Output of a DFT surrogate for possibly hypothetical materials (not calculations).

Calculations on a (012) slab of PbSc₂SeTe₃ [#62] (from the bulk band edges) with ML-HSE06 yield a VBM depth below vacuum of 5.33 eV.
Calculations on AsO₄Y [#141] with ML-r2SCAN yield an average electron effective mass of 0.51 mₑ.
With ML-r²SCAN and HSE06, we obtain for O₉Sb₂Sr₄ [#150] a static ε_r of 11.9.
With ML-HSE06 with spin–orbit coupling, we obtain for In₀.₄₃₇₅Ga₀.₅₆₂₅As/Al₀.₀₆₂₅Ga₀.₉₃₇₅As₀.₇₅P₀.₂₅, (110) orientation, at the in-plane lattice constant of InP (remark: this method failed a lab check) a CBO (Al₀.₀₆₂₅Ga₀.₉₃₇₅As₀.₇₅P₀.₂₅ − In₀.₄₃₇₅Ga₀.₅₆₂₅As) of 0.15 eV.
Calculations on melt-quenched amorphous Si₀.₄₈Ti₀.₂₁Bi₀.₁₇Al₀.₁₄OxNy (N/(N+O) = 0.44) with ML-r2SCAN (remark: a learned potential made the glass) yield a static dielectric constant of 13.4.
Calculations on a (101̄0) slab of B₄C₄Na₃ [#187] with an ML model of the study of adsorption in HSE06 (starting from r²SCAN's structures) yield a DFT-HSE06 adsorption energy of atomic carbon of 3.23 eV.
Calculations on MoB [Cmcm] with ML-r²SCAN, quasi-harmonic to first order yield a r2SCAN-calculated average linear thermal expansivity at T = 300 K of 5.6 ppm/°C.
Calculations on Cd₅Hg₂Mg₂Se₆Te₃ [#1] with ML-r²SCAN+rVV10 yield a predicted bandgap energy of 1.04 eV.
Calculations on a (104) slab of Mg₄PtZn₃ [#123] with an ML model of the study of adsorption in HSE06 (starting from r²SCAN+rVV10's structures) yield a DFT-HSE06 adsorption energy of atomic sulfur of -1.74 eV.
Calculations on melt-quenched amorphous ZnO-WO₃-TeO₂-SnO₂ (25 mol% WO₃, 22 mol% TeO₂ and 10 mol% SnO₂, balance ZnO) with ML-r²SCAN+rVV10 (remark: a learned potential made the glass) yield a volumetric mass density of 6.00 g/cm3.
With ML-r²SCAN+rVV10, we obtain for CsCdAsS3 [P21/c] an effective mass of a hole (m*_h) of 3.5 mₑ.
Calculations on tungsten containing dissolved zinc at 550 kelvin with ML-r2SCAN yield a free energy of grain boundary segregation of -0.92 eV.
With ML-r²SCAN+U, we obtain for the (112) surface of SrCa6MnO8 [P4/mmm] a VBM depth below vacuum of 3.16 eV.
With ML-r²SCAN+U and HSE06, we obtain for CdCl₅CsMn [#15] an electronic contribution to the dielectric constant of 2.79.
Calculations on In₂Ni₁₂Rh₃Zn₉ [#216] with ML-r2SCAN yield a Drude plasma frequency of 3.77 eV.
With ML-r2SCAN, we obtain for melt-quenched amorphous Si₀.₆₆Ti₀.₃₄O₂ (remark: a learned potential made the glass) a predicted E_g including tail states of 3.44 eV.
Calculations on the neutral indium vacancy in CrInO₈W₂ [#13] (In-rich regime) with ML-r2SCAN yield a defect formation enthalpy ΔH_f of 0.62 eV.
Calculations on the Hf–Pd exchange defect in Hf₆PdSe₂ [#189] (charge: 0) with ML-r2SCAN yield an energy required to interchange two atoms on nearby lattice sites of 2.58 eV.
Calculations on monolayer ZrS3 on AuIn2(111) with ML-r²SCAN+rVV10 with HSE06 band edges (remark: this method failed a lab check) yield a Schottky barrier to the conduction band of 0.10 eV.
Calculations on B₃Cu₂Nb₁₀Si₃ [#164] with ML-r2SCAN yield a bulk resistivity at room temperature of 74 μΩ-cm.
With ML-PBEsol, we obtain for Al₃Ir₅Li₅Si₂Ta₃Ti₂ [#1] a formation energy of -0.66 eV/atom.
Calculations on MgAl8 [I4/mmm] with ML-r²SCAN, from the Fermi surface yield an average Drude plasma frequency of 9.63 eV.
With ML-r²SCAN+rVV10, we obtain for ordered CsRb₀.₅Na₀.₅S [#72] an effective mass of a hole (m*_h) of 2.70 mₑ.
With ML-r2SCAN, we obtain for a dilute Sc solute in Ag [P63/mmc] a solution enthalpy referenced to the pure solute element of -0.44 eV.